crystal & space group & case & method & remark & result \\
\hline
Ge$_{0.39}$Te$_{0.18}$Se$_{0.43}$ glass & - & - & ML-r²SCAN+rVV10 & a learned potential made the glass & E-modulus 22 GPa \\
Pa-3 CuS2(100) on F-43m SiC(110) & - & - & ML-r²SCAN+rVV10 & this method failed a lab check & work per unit area to separate the interface into two free surfaces 1.7 J/m2 \\
Si$_{0.97}$Sr$_{0.03}$O$_{1.97}$ glass & - & - & ML-r²SCAN & a learned potential made the glass & predicted gap with tail states 4.9 eV \\
LiGe2VO6 & P21/c & (010) surface, from the bulk band edges & ML-r²SCAN & - & ionization potential 5.9 eV \\
niobium(110) coating on strontium molybdate (112) & - & - & ML-r²SCAN+rVV10 with HSE06 band edges & - & Schottky barrier Φ$_{n}$ 0.7 eV \\
CuAu3 & Pm-3m & Au and Cu on each other's sites, charge: 0 & ML-r²SCAN & - & formation energy of a close antisite pair 0.2 eV \\
CaSn$_{2}$O$_{3}$ & Pnma & - & ML-r²SCAN & - & ion-clamped dielectric constant (r²SCAN) 5.6 \\
1L-WSe$_{2}$ contacted by tantalum disulfide & - & - & ML-r²SCAN+rVV10 with HSE06 band edges & this method failed a lab check & Schottky barrier Φ$_{n}$ 1.9 eV \\
La$_{2}$Cu$_{2}$O$_{5}$ & P2/c & - & ML-r²SCAN+U & - & compression modulus 127 GPa \\
HfZn$_{4}$Al$_{8}$ & I4/mmm & - & ML-r²SCAN & - & intraband plasma frequency 5.4 eV \\
Sc2Te2S & P63/mmc & neutral S vacancy, S-rich & ML-r²SCAN & - & defect formation energy 4.7 eV \\
CsLaZnTe$_{3}$ & R3 & - & ML-r²SCAN & - & Tr(κ$_{L}$)/3 of the isotopically pure material at room temperature (BTE, r2SCAN functional) 0.5 W m-1 K-1 \\
NaCr$_{3}$O$_{8}$(023) & C2/m & - & ML-r²SCAN & - & surface energy γ 0.4 J/m2 \\
Y$_{4}$C$_{2}$SBrCl(10$\bar{1}$4) & P6$_{3}$mc & from the bulk band edges & ML-HSE & - & ionization potential 4.0 eV \\
monoclinic zinc pyrovanadate (021)/monoclinic HgCdO$_{2}$(11$\bar{1}$) & - & - & ML-r²SCAN+rVV10 with HSE06 band edges & - & valence band lineup (film measured from the substrate) -1.3 eV \\
gallium arsenide covered by a-Hf$_{0.7}$Ga$_{0.3}$O$_{1.85}$ & - & - & ML-r²SCAN with hybrid band edges & a learned potential made the glass; this method failed a lab check & electron injection barrier 1.7 eV \\